| formula | space group | method | average elastic wave velocity vm [km s⁻¹] |
|---|---|---|---|
| Ba4Pu2Nb3GaO15 | P21/c | ML-r2SCAN+U | 3.4 |
| La3 P1 Sb3 Tl1 | #8 | ML-r2SCAN+rVV10 | 2.3 |
| Cu3 Ga1 Lu2 O6 | #193 | ML-r2SCAN+U | 2.8 |
| ordered Sr0.125Ca0.875VCl4 | #109 | ML-r2SCAN+U | 2.5 |
| Y8NTe3S3 | R-3m | ML-r2SCAN+rVV10 | 3.3 |
| Pd3 Te2 | #15 | ML-DFT-r2SCAN | 1.9 |
| Ag2 Cd1 Ge1 Te4 | #121 | ML-r2SCAN+rVV10 | 1.7 |
| NaAs15 | P-1 | ML-r2SCAN+rVV10 | 1.9 |
| Fe2 In2 La4 S1 | #12 | ML-r2SCAN+rVV10 | 2.1 |
| BaFeNiSn2 | I-4m2 | ML-DFT-r2SCAN | 2.2 |
| Ni1 P4 Ru2 W1 Y2 | #119 | ML-DFT-r2SCAN | 3.6 |
| Ga3W3B8 | Pnma | ML-DFT-r2SCAN | 4.4 |
| Au31 Cr2 Mn9 Mo1 | #83 | ML-DFT-r2SCAN | 1.7 |
| ordered Ge0.875Si0.125H | #14 | ML-r2SCAN+rVV10 | 2.1 |
| Co1 In8 Y2 | #123 | ML-DFT-r2SCAN | 2.4 |
| NbRh4Al5 | P4/mmm | ML-DFT-r2SCAN | 4.2 |